Predictions of a model fitted to DFT for materials that may not exist (not simulated directly)

ML-r2SCAN+U and HSE06 run on monoclinic Ba(TeO)2(PO4)2 (space group P2_1/c) finished: ionic dielectric constant = 9.1
ML-r2SCAN and r2SCAN+rVV10 run on Mg3Bi2S6 (space group R3) finished: ionic dielectric constant = 11.9
ML-r2SCAN and r2SCAN+rVV10 run on orthorhombic CaScCuSe3 (space group Cmcm) finished: ionic dielectric constant = 13.0
ML-r2SCAN+U and HSE06 run on tetragonal K2NiO2 (space group I4/mmm) finished: ionic dielectric constant = 3.24
ML-r2SCAN meta-GGA run on rhombohedral Sr16Ta8Bi7RhO48 (space group R-3) finished: ionic dielectric constant = 42.3
ML-r2SCAN meta-GGA run on SnPbO4 (space group Cmcm) finished: ionic dielectric constant = 8.7
ML-r2SCAN meta-GGA run on orthorhombic ordered Zn0.5Hg0.5S (space group Pna2_1) finished: ionic dielectric constant = 6.8
ML-r2SCAN and HSE06 run on triclinic OPtF6 (space group P-1) finished: ionic dielectric constant = 1.82